Calculated results with some random noise added

- bixbyite Y2O3, 1NN complex of an empty O lattice site with F at a site normally held by O: approximate HSE06 energy released by the reaction F_O(+1) + v_O(0) → F_O–v_O(+1) 0.1 eV
- monoclinic HfO2, La substituting for Hf paired with the O vacancy: approximate HSE06 binding energy for all-neutral constituents 4.56 eV